Estimates, from a fitted model

For each compound: ML-estimated optical dielectric constant; ML-estimated Debye temperature Θ_D [kelvin]
Te0.8S0.2 is 18 153
BHgI2Cl3 is 3.9 105
CsTaGeO5 (Pnma) is 3.5 349
In1.95Sn0.05O3.021 is 4.1 418
TlGaS1.4O0.6 is 6.0 192
NaZnH3 is 3.3 361
SnCl4 (stannic chloride) is 2.9 135
SrLiInN2 is 6.2 445
Rb4FeCl6 is 2.6 180
TlAlS2 is 6.0 200
Sc2Si3N6 is 5.2 827
SmScS3 is 7.2 325
MgSnP2 is 7.9 346
Al0.6C0.4N is 3.8 698
Mg2BeCuO4 is 3.9 684
Si3Sb4O12 is 3.6 401
Rb3Ag2Cl5 is 2.8 164
Co2O3 (R-3c) is 9 649
Cr4Cd6SiO14 is 4.3 397
KGdSiS4 (P21) is 4.8 242
NaIn0.2Ga0.8F4 is 1.9 338
Ba2TiSbBrO5 is 4.1 251
La3O8Ti is 4.3 418
InLaO4Sr is 4.1 399